1. (101)-oriented orthorhombic SnNiSc surface in Pnma: ML-RPBE adsorption energy of OH by RPBE -1.6 eV
2. (111)-oriented cubic Au$_{7}$IrY$_{8}$Se$_{8}$ surface in F$\bar{4}$3m: ML-RPBE adsorption energy of S by RPBE -1.3 eV